Within ML-r2SCAN, melt-quenched amorphous Y17.3Ta11.8Si3.1La2.4O65.3 (remark: a learned potential made the glass) is found to have an estimated gap with tail states of 4.05 eV.
melt-quenched amorphous arsenic-tellurium-selenium (48 at.% As, 44 at.% Te and 8 at.% Se) was studied in ML-r2SCAN+D3 (remark: a learned potential made the glass), where its estimated gap without tail states equals 1.08 eV.
Within ML-HSE06, melt-quenched amorphous germanium-silicon-antimony-selenium (19 at.% Ge, 10 at.% Si, 7 at.% Sb and 64 at.% Se) (remark: a learned potential made the glass) is found to have an estimated gap without tail states of 2.34 eV.
Within ML-r2SCAN+D3, amorphous Sb17Ge17S66 (remark: a learned potential made the glass) is found to have an estimated gap without tail states of 2.21 eV.
melt-quenched amorphous germanium-silicon-arsenic-selenium (14 at.% Ge, 6 at.% Si, 26 at.% As and 54 at.% Se) was studied in ML-r2SCAN+D3 (remark: a learned potential made the glass), where its estimated gap without tail states equals 1.70 eV.
melt-quenched amorphous Ti14.7Si11.7Al11.3O46.6N15.5 was studied in ML-r2SCAN (remark: a learned potential made the glass), where its estimated gap with tail states equals 2.14 eV.
Within ML-r2SCAN, melt-quenched amorphous Si22.8Ti6.7Mg4.6Al1.1O65 (remark: a learned potential made the glass) is found to have an estimated gap with tail states of 3.15 eV.
Within ML-HSE06, amorphous Si0.76Ti0.24OxNy (N/(N+O) = 0.23) (remark: a learned potential made the glass) is found to have an estimated gap with tail states of 3.20 eV.
Within ML-r2SCAN+D3, amorphous As8Ge3Te89 (remark: a learned potential made the glass) is found to have an estimated gap without tail states of 0.86 eV.
Within ML-HSE06, melt-quenched amorphous Si18.8Al8.7Ti7.3O65.2 (remark: a learned potential made the glass) is found to have an estimated gap with tail states of 4.46 eV.
Within ML-HSE06, melt-quenched amorphous scandium-germanium-selenium-sulfur (7 at.% Sc, 18 at.% Ge, 61 at.% Se and 14 at.% S) (remark: a learned potential made the glass) is found to have an estimated gap without tail states of 2.42 eV.
melt-quenched amorphous germanium-silicon-sulfur (15 at.% Ge, 22 at.% Si and 63 at.% S) was studied in ML-HSE06 (remark: a learned potential made the glass), where its estimated gap without tail states equals 3.20 eV.